Output of a DFT surrogate for known or invented materials.

[ML-DFT (r2SCAN)] ZrTa5V6 [Immm]: visible light transmittance of a 10 nm film = 25 %
[ML-r2SCAN shifted to the HSE06 gap] Pr5Rh2O12 [C2/m] (remark: 4f levels left out): predicted absorption onset relative to the band gap = 0.03 eV